compound  symmetry  functional  largest shear thickness coupling k2 [%]
Ba2Si5N8  Pmn21  ML-r²SCAN  0
Cu1 In3 P2 S2  P-4m2  ML-r²SCAN  0
Lu1 N4 Sc3  Cm  ML-r²SCAN  4
Li2 Mg1 Sn1 Te4  I-42m  ML-r2SCAN+rVV10 and r2SCAN  1
Hf1 Mn1 O6 Sc2  R3  ML-r²SCAN  1
Cd2SnSe4  Cm  ML-r2SCAN+rVV10 and r2SCAN  4
Sr2SbN3  Cmc21  ML-r²SCAN  14
Ca4 Sb2 Se1  I-42d  ML-r2SCAN+rVV10 and r2SCAN  2
Cl2 Mg1 O6  P2₁  ML-r²SCAN  2
Cl2 F12 Ra7  P-6  ML-r²SCAN  1
O4 Pb1 Si1  I4₁md  ML-r²SCAN  0
Ga1 N3 Sb2  Cc  ML-r²SCAN  8
Ba1 F5 Rh1  P2₁  ML-r²SCAN  5
Al3 As1 Se3  Cm  ML-r2SCAN+rVV10 and r2SCAN  1
BaAl4S7  Pmn21  ML-r²SCAN  2
Ca2MgAsSb  Cmc21  ML-r²SCAN  2
K1 Li1 S1 Te3 Tl2  P1  ML-r2SCAN+rVV10 and r2SCAN  6
Al1 As1 Hg1 S1  P312  ML-r²SCAN  2
As2 O7 V1  Fdd2  ML-r2SCAN+U and HSE06  5
Cd1 Mg1 Se4 Sn1  I-4  ML-r2SCAN+rVV10 and r2SCAN  3
O8 Sn1 Zr3  P-43m  ML-r²SCAN  36
As4 Mo2 O13  P1  ML-r2SCAN+U and HSE06  4
Cd13 Cu6 Se8 Sn3 Te14  Pma2  ML-r2SCAN+rVV10 and r2SCAN  0
CdGaAlSe4  I-4  ML-r2SCAN+rVV10 and r2SCAN  1